Machine-learning estimates (not first-principles results):

Na2Al2S3 (No. 12) was studied in ML-r2SCAN, where its electron band mass equals 0.61 m_e.
the CaCu5-type YCo5 (0001)/tetragonal Zr3GeO8 (001) contact was studied in ML-r2SCAN+rVV10 with HSE06 band edges (remark: this method failed a lab check), where its φBn equals 1.40 eV.
Within ML-r2SCAN+rVV10 with HSE06 band edges, the bcc Ta (110)/cubic Y2O3 (110) contact (remark: this method failed a lab check) is found to have a φBn of 1.21 eV.
Ba3Pd2Bi7 (Cmmm) was studied in ML-r2SCAN+rVV10, where its B0 equals 50.5 GPa.
Within ML-r2SCAN+rVV10, amorphous As10Ge13Se64Te13 (remark: a learned potential made the glass) is found to have a formation energy of -0.05 eV atom⁻¹.
a-S54As39Sb7 was studied in ML-r2SCAN with HSE06's shift (remark: a learned potential made the glass; this method failed a lab check), where its estimated Tauc band gap equals 1.84 eV.
Within ML-r2SCAN, La2V9Fe4N5 (No. 131) is found to have an E_form of -0.76 eV atom⁻¹.
the junction between InGaAs (In content 68.75%) and In0.8125Ga0.1875As0.0625P0.9375 on a (001) AlAs0.9375Sb0.0625 substrate was studied in ML-HSE06 + spin-orbit coupling (remark: this method failed a lab check), where its valence band lineup (In0.6875Ga0.3125As measured from In0.8125Ga0.1875As0.0625P0.9375) equals 0.54 eV.